# Machine-learning estimates for known or invented materials (not calculations)

When a (211) slab of Ga7InSb8 [F-43m] (from the bulk band edges) is calculated with ML-r2SCAN+rVV10, the IP is 4.5 eV.